{"formula": "Mg in Ru at 600 K", "xc": "ML-r2SCAN meta-GGA", "intergranular segregation free energy [eV]": -0.58}
{"formula": "Mn-doped Ag at 800 K", "xc": "ML-r2SCAN meta-GGA", "intergranular segregation free energy [eV]": -0.01}
{"formula": "Pb-doped Pd at 600 K", "xc": "ML-r2SCAN meta-GGA", "intergranular segregation free energy [eV]": -0.34}
{"formula": "Au-doped Pt at 800 K", "xc": "ML-r2SCAN meta-GGA", "intergranular segregation free energy [eV]": -0.15}
{"formula": "Ti-doped Cu at 550 K", "xc": "ML-r2SCAN meta-GGA", "intergranular segregation free energy [eV]": -0.44}
{"formula": "Se in Cu at 700 K", "xc": "ML-r2SCAN meta-GGA", "intergranular segregation free energy [eV]": -0.80}
{"formula": "N-doped Cu at 900 K", "xc": "ML-r2SCAN meta-GGA", "intergranular segregation free energy [eV]": -0.56}
{"formula": "Mg-doped Ta at 550 K", "xc": "ML-r2SCAN meta-GGA", "intergranular segregation free energy [eV]": -0.64}
{"formula": "Se in Ru at 900 K", "xc": "ML-r2SCAN meta-GGA", "intergranular segregation free energy [eV]": -1.18}
{"formula": "S solute in hcp Co at 450 K", "xc": "ML-r2SCAN meta-GGA", "intergranular segregation free energy [eV]": -0.99}
{"formula": "In-doped Ir at 600 K", "xc": "ML-r2SCAN meta-GGA", "intergranular segregation free energy [eV]": -0.80}
{"formula": "O in Ru at 900 K", "xc": "ML-r2SCAN meta-GGA", "intergranular segregation free energy [eV]": -1.40}
{"formula": "Tl in Cu at 850 K", "xc": "ML-r2SCAN meta-GGA", "intergranular segregation free energy [eV]": -0.72}
{"formula": "Ca-doped Ni at 600 K", "xc": "ML-r2SCAN meta-GGA", "intergranular segregation free energy [eV]": -1.62}
{"formula": "Tl-doped Pt at 700 K", "xc": "ML-r2SCAN meta-GGA", "intergranular segregation free energy [eV]": -0.43}
{"formula": "P-doped Al at 400 K", "xc": "ML-r2SCAN meta-GGA", "intergranular segregation free energy [eV]": -0.63}
{"formula": "Ta-doped Rh at 750 K", "xc": "ML-r2SCAN meta-GGA", "intergranular segregation free energy [eV]": -0.18}
{"formula": "Zn in Ag at 850 K", "xc": "ML-r2SCAN meta-GGA", "intergranular segregation free energy [eV]": -0.14}
{"formula": "B-doped Ru at 550 K", "xc": "ML-r2SCAN meta-GGA", "intergranular segregation free energy [eV]": -1.67}
{"formula": "Br-doped Rh at 800 K", "xc": "ML-r2SCAN meta-GGA", "intergranular segregation free energy [eV]": -1.36}
{"formula": "Nb-doped Au at 550 K", "xc": "ML-r2SCAN meta-GGA", "intergranular segregation free energy [eV]": -0.20}
{"formula": "Tl-doped Cu at 750 K", "xc": "ML-r2SCAN meta-GGA", "intergranular segregation free energy [eV]": -0.73}
{"formula": "Y in Ru at 550 K", "xc": "ML-r2SCAN meta-GGA", "intergranular segregation free energy [eV]": -1.13}
{"formula": "Be-doped Pt at 700 K", "xc": "ML-r2SCAN meta-GGA", "intergranular segregation free energy [eV]": -0.38}
{"formula": "Sb-doped Cu at 450 K", "xc": "ML-r2SCAN meta-GGA", "intergranular segregation free energy [eV]": -0.75}
{"formula": "I-doped Ru at 800 K", "xc": "ML-r2SCAN meta-GGA", "intergranular segregation free energy [eV]": -1.41}
{"formula": "Pb-doped Ag at 600 K", "xc": "ML-r2SCAN meta-GGA", "intergranular segregation free energy [eV]": -0.30}
{"formula": "Cl-doped Al at 500 K", "xc": "ML-r2SCAN meta-GGA", "intergranular segregation free energy [eV]": -1.42}
{"formula": "Mg-doped Al at 800 K", "xc": "ML-r2SCAN meta-GGA", "intergranular segregation free energy [eV]": -0.31}
{"formula": "O solute in hcp Co at 700 K", "xc": "ML-r2SCAN meta-GGA", "intergranular segregation free energy [eV]": -0.87}
{"formula": "Ti-doped Pt at 400 K", "xc": "ML-r2SCAN meta-GGA", "intergranular segregation free energy [eV]": -0.02}
{"formula": "S in Cu at 750 K", "xc": "ML-r2SCAN meta-GGA", "intergranular segregation free energy [eV]": -0.95}